Surrogate-model predictions

Q: What does ML-predicted HSE give for an As-for-W substitution adjacent to a Li-for-W substitution in 2H-WSe₂?
A: The pair binding energy ((As_W–Li_W)⁰ formed from As_W⁰ + Li_W⁰, positive = bound) is 0.88 eV.

Task: estimate the ML-HSE result for Ca on Mo's site next to Mg on Mo's site in 2H-MoS2 (P63/mmc).
Answer: pair binding energy (Fermi level at the valence band maximum, positive = bound) 1.64 eV

Q: What does surrogate HSE give for a Cd-for-In substitution adjacent to a Lu-for-In substitution in zinc-blende InP (F4̄3m, cubic)?
A: The pair binding energy (neutral pair from neutral constituents, positive = bound) is 0.01 eV.

Q: What does estimated r²SCAN give for Si migration by the interstitial mechanism in Ga2O3 (C2/m) (β-phase, charge 0)?
A: The migration barrier is 0.66 eV.

Q: What does ML-HSE give for N on a lattice site adjacent to the Ge self-interstitial in diamond-cubic Ge (Fd3̄m, cubic)?
A: The pair binding energy (Fermi level at the conduction band minimum, positive = bound) is 2.46 eV.

Q: What does surrogate HSE give for Nb on In's site next to W on In's site in bixbyite In2O3 (Ia-3) (remark: shallow levels aren't counted)?
A: The charge-state transition level (+4/+3) referenced to the VBM is 2.27 eV.

Q: What does ML-r²SCAN give for Lu migration by the interstitial mechanism in CaF2 (Fm-3m) (fluorite-type, charge +1)?
A: The migration barrier is 1.64 eV.

Task: estimate the estimated HSE result for a Be-for-Ga substitution adjacent to an Y-for-Ga substitution in hexagonal GaN.
Answer: pair binding energy ((Be_Ga–Y_Ga)⁻¹ formed from Be_Ga⁻¹ + Y_Ga⁰, positive = bound) 0.2 eV

Q: What does estimated r²SCAN give for Si-vacancy-assisted migration of Si-site Zn in 3C-SiC (charge state -2)?
A: The migration barrier is 3.92 eV.

Q: What does ML-predicted HSE give for Nb on B's site next to interstitial Ni in h-BN (P63/mmc)?
A: The pair binding energy ((Nb_B–Niᵢ)⁺³ formed from Nb_B⁺² + Niᵢ⁺¹, positive = bound) is -0.94 eV.

Q: What does estimated HSE give for K on In's site next to Lu on Ga's site in InGaZnO4 (P2/m) (an ordered alloy) (remark: shallow levels aren't counted)?
A: The charge-state transition level (0/-1) referenced to the VBM is 0.95 eV.

Q: What does ML-estimated HSE give for an I-for-O substitution adjacent to a Zr-for-Sn substitution in cassiterite (SnO₂)?
A: The pair binding energy ((I_O–Zr_Sn)⁺⁴ formed from I_O⁺³ + Zr_Sn⁺¹, positive = bound) is 0.48 eV.